Estimates, from a fitted model

For each compound: ML-estimated total thermal conductivity [W/(m K)]; ML-estimated Debye temperature [K]; ML-estimated atomic volume [Å³]
F$_3$KSr (No. 221) | 3.0 336 19.03
BiGaMg | 4.2 178 26.4
Ca0.95Cu0.05F2 | 5.4 514 13.43
ordered Sc$_{0.5}$Al$_{0.5}$N | 15 774 11.08
RbSn3Sb3 | 3.2 154 34.6
As$_2$PdSe$_5$ | 2.9 169 24.5
CrHfLuO$_5$ | 3.7 475 11.56
Ge0.88Tl0.12 | 11 270 22.3
Sr4ErB3O10 | 1.6 409 13.47
Ni$_3$Si$_4$Ti$_3$ | 6.8 556 13.21
Tb$_{3.3}$Ge$_4$Ca$_{1.7}$ | 9 301 24.0
BiFPbSe$_3$Sr | 0.67 184 26.2
Y3In5O12 | 7.3 458 13.42
CrGa2Br9 | 0.9 141 31.2
Ba3AlBrO4 | 1.3 284 19.72
AlKMo$_2$O$_8$ | 2.9 340 15.67
Cu$_3$NbS$_{2.97}$Se$_{1.03}$ (No. 215) | 3.1 281 20.8
Cu$_{1.222}$In$_{4.6683}$Al$_{0.5187}$Se$_{7.591}$ | 1.8 201 26.7
SnNb4Se4 | 2.2 261 21.3
CsAgTe | 0.75 142 36.7
Ge$_{0.99}$Sn$_{0.01}$Se | 1.6 220 23.0
Hf$_3$Pd$_3$Sb$_4$ | 2.3 256 19.95
Br$_8$O$_3$SnTa$_2$ (No. 2) | 0.66 139 27.1
AgBBr$_6$Cs$_2$ | 0.32 110 33.5
CuGa2Te3Br | 1.8 194 28.7
K$_2$O$_6$WZr | 5.6 500 13.53
CsYO2 | 2.4 338 18.43
lanthanum gallium garnet (La$_3$Ga$_5$O$_{12}$) | 4.6 452 13.28
Ag$_9$Se$_5$Tl | 0.19 145 21.7
Eu$_3$Ta$_3$AsS$_{13}$ | 1.2 230 22.7
KPb2Br5 | 0.39 124 31.4
Hg$_{0.81}$Sn$_{0.19}$Se | 0.46 142 26.9